Within ML-r²SCAN, CuMgSe₂ in P4/mmm is found to have a longitudinal wave velocity of 4.9 km s⁻¹.
Within ML-r²SCAN, trirutile NiO₆Sb₂ is found to have a mean phonon frequency of 404 cm-1.
Within ML-r²SCAN, CCa₂Co₂Sc₂ in C2/m is found to have a logarithmic volume derivative of the magnetic moment of 1.6.
Within ML-r2SCAN+rVV10, amorphous Al83Ca10Si7 oxynitride with 50% N (remark: a learned potential made the glass) is found to have an average bond length of 1.92 angstrom.
Ba₂Pt₂Zn in Fdd2 was studied in ML-r²SCAN, where its characteristic Debye temperature Θ equals 163 K.
Within ML-r2SCAN+U shifted to the HSE06 gap, Mg15Fe8TeO34 in Aea2 is found to have a static refractive index n(0) of 2.1.
Within ML-r2SCAN with HSE06 band edges, Cr on Te's site in BaGeTeO6 in P312 (in the growth that favours it most) (remark: further charges may be stable) is found to have a formation energy at the VBM for charge state 0 of 2.6 eV.
Within ML-r2SCAN+rVV10, Ga₂N₉Ru₃Y₆ in I4 is found to have a density of 7.0 g/cm^3.
Within ML-r2SCAN+rVV10 shifted to the HSE06 gap, Fr3RbHg2Br8 in P2 is found to have a direct optical absorption coefficient α at λ = 589 nm of 0 per μm.
C₂Ti₈V in C2/m was studied in ML-r²SCAN, where its average volume per atom equals 15 Å3/atom.
Sc2N4OAl in P-3m1 was studied in ML-r²SCAN, where its volume-normalized absorption cross section of a small nanosphere in water (400–700 nm) equals 14 μm²/μm³.
Within ML-r²SCAN, Cu₄MoY₂ in Amm2 is found to have a N(E_F) of 0.55 per eV per atom.
Within ML-r²SCAN, Ag8Sb3Te in R3m is found to have a real dielectric function ε_1(633 nm) of -1.
Within ML-r2SCAN+rVV10, CeClTe in P4/nmm (T = 300 K) is found to have a median heat-carrier MFP of 12 nm.
Zn(VO)2(PO4)2 in Fdd2 was studied in ML-r2SCAN+U, where its highest zone-center longitudinal optical phonon frequency equals 1209 cm-1.
trigonal CaMg₂N₂(0001) with an orthorhombic Na₃AgO₂(110) overlayer, lattice match 2 was studied in ML-r2SCAN+rVV10 with HSE06 band edges, where its conduction band offset ΔE_c (positive if lower in CaMg₂N₂) equals -1.9 eV.
InTe₂Y in C2/m was studied in ML-r2SCAN+rVV10, where its estimated minimum direct band gap equals 1.0 eV.
Within ML-r2SCAN with HSE06's shift, glassy Bi₀.₅Zr₀.₃₈Nb₀.₁₂O₁.₈₁ (remark: a learned potential made the glass; this method failed a lab check) is found to have a n (λ = 633 nm) of 2.31.
Within ML-r2SCAN+U, BBi₂CrO₆ in R3 (T = 300 K) is found to have a phonon thermal conductivity κ_ph in grains of size 100 nm of 2.3 W/m·K.
Within ML-r²SCAN, AuInMgTi in P4mm is found to have a resistivity–mean free path product along the worst axis of 26 ×10⁻¹⁶ Ω m².
Within ML-r²SCAN, Ba₄CaGa in C2/c is found to have a SOC-corrected cohesive energy of 2.3 eV/atom.
ScZr6In in P-6m2 was studied in ML-r²SCAN, where its volume-normalized absorption cross section of a small nanosphere in water (400–700 nm) equals 13 μm²/μm³.
O₉Sr₄Ta₂ in C2/c was studied in ML-r²SCAN, where its ΔE_f with SOC equals -3.3 eV/atom.
Cu₃InMgTe₆Zn in Pnnm was studied in ML-r2SCAN+rVV10, where its elastic constant C44 equals 17 GPa.
Sr2MgSb in Fm-3m was studied in ML-r²SCAN, where its imaginary part of the dielectric constant due to interband transitions at 1 eV equals 11.
Within ML-r²SCAN, the (013) surface of BaGe₂Pt₂ in Fddd is found to have a scalar surface stress ½ Tr f (positive if tensile) of 0.9 N/m.
CoKLa₂O₅ in Pna2₁ was studied in ML-HSE06, where its estimated minimum direct band gap equals 3.3 eV.
Within ML-r2SCAN+U, Mn2MoF7 in Cc is found to have a magnon bandwidth of 9 meV.
Sc2MoB6 in P6/mmm was studied in ML-GGA-PBEsol, where its N(E_F) equals 0.14 per eV per atom.
CaO₃Si in Pbcn was studied in ML-r2SCAN+U, where its F_vib(200 K) equals 76 meV per atom.
Within ML-r²SCAN, BeGa₃O in P3m1 is found to have a net magnetization of 0.00 μB/atom.
Within ML-r2SCAN+rVV10, the Rh(001)/Sc₂O₃(110) interface is found to have an interface spacing of 1.9 angstrom.